Within ML-r²SCAN+U, the (01-12) surface of Zr2Bi6VCl18 (R-3) (from the bulk band edges) is found to have an ionisation energy of 5.07 eV. The (0001) surface of Y2(CrO4)3 (R-3c) (from the bulk band edges) was studied in ML-hybrid DFT (HSE06), where its ionisation energy equals 9.39 eV.